Values estimated by a neural network for possibly hypothetical materials (not calculations)

When the (110) facet of KSn₄ intermetallic (#139) is calculated with ML-r2SCAN meta-GGA, the work function is 3.60 eV.
We ran ML-HSE06 + spin-orbit coupling on Al0.875Ga0.125As0.875P0.125/Al0.875Ga0.125As0.75Sb0.25 on GaAs0.3125Sb0.6875(001) (remark: this method failed a lab check) and found that its conduction band lineup (second layer measured from the first layer) is 0.19 eV.
When TiN(001) bonded to BaF₂(110) is calculated with ML-r²SCAN+rVV10 with HSE06 band edges, the electron injection barrier is 1.92 eV.
When amorphous SiO₂-Y₂O₃-TiO₂ (molar ratio 73.3:16.3:10.5) is calculated with ML-HSE06 hybrid DFT (remark: a learned potential made the glass), the estimated bandgap energy with band tails included is 4.82 eV.
We ran ML-r²SCAN+rVV10 on Ba3PbBr8 (I4/mmm) and found that its mh* is 1.83 m0.
When MoTe₂ monolayer in contact with Al(100) is calculated with ML-r²SCAN+rVV10 with HSE06 band edges (remark: this method failed a lab check), the electron injection barrier is 0.63 eV.
We ran ML-r2SCAN meta-GGA on Ca2YSbO6 (Pc) (at 300 K) and found that its lattice thermal conductivity κ_pure of isotopically pure material is 2.37 W m⁻¹ K⁻¹.
When the (310) surface of MgGaAlON2 (Cmc21) is calculated with ML-r2SCAN meta-GGA, the E_surf is 1.87 J/m^2.
When ScLaOS₂ (#57) is calculated with ML-r2SCAN meta-GGA, the ε(0) is 22.8.
When HfTe₂P₃Pd₁₆ (#14) is calculated with ML-r2SCAN meta-GGA, the plasma energy is 2.78 eV.
When La₂Ta₇Nb₇O₃₈ (lanthanum tantalum niobium oxide) (#150) is calculated with ML-HSE06 hybrid DFT, the ion-clamped dielectric constant is 4.36.
When B solute in Au at 800 K is calculated with ML-r2SCAN meta-GGA, the intergranular segregation free energy is -0.22 eV.